Estimates, from a fitted model

ML-estimated energy gap [electron-volts]
CaZnS6C2 = 3.44
Cu2ZnSn0.46Ge0.54Se4 (space group I-4) = 1.15
NaTb3Br10 = 4.68
Al0.45Cd0.55Sb0.6Te0.4 = 1.60
Zr2N2O = 2.89
K3InS3 = 3.10
Cd0.8Mn0.2AlAsSe = 1.93
BiK0.24Na2.76O4 = 2.60